Estimates for ideal, clean interfaces

ML-estimated r²SCAN+rVV10 predicts that Pm-3m LaMg(100) on P4mm BaTiO3(110) (remark: this method failed a lab check: work of separation) has an interface separation energy of 1.82 J m-2.

ML-estimated r²SCAN+rVV10 gives a cubic Cu3Au (110)/tetragonal Cr5B3 (001) junction an interface separation energy of 4.04 J m-2.

ML-estimated r²SCAN+rVV10 predicts that P63/mmc Be(10-11) on I-42d CuInSe2(110) (remark: this method failed a lab check: work of separation) has an interface separation energy of 1.26 J m-2.

ML-estimated r²SCAN+rVV10 predicts that a tetragonal CuAlS2 (110)/cubic Cs2ZrCl6 (110) junction has an interface separation energy of 0.39 J m-2.

ML-estimated r²SCAN+rVV10 gives Ba(110) on Nb-ended NbB2(0001) (aluminium diboride structure) (remark: this method has passed no lab check, and failed one on pairs that react) a work of interfacial separation per unit area of 1.82 J m-2.

ML-estimated r²SCAN+rVV10 gives an orthorhombic TaB (001)/cubic BeSe (110) junction (remark: this method failed a lab check: work of separation) an interface separation energy of 1.4 J m-2.

ML-estimated r²SCAN+rVV10 gives Fm-3m BaF2(110) on Cc Cu2SnS3(010) an interface separation energy of 0.61 J m-2.

ML-estimated r²SCAN+rVV10 predicts that Fm-3m Ir(110) on Cmc21 ZrGeTe4(010) (remark: this method failed a lab check: work of separation) has an interface separation energy of 2.34 J m-2.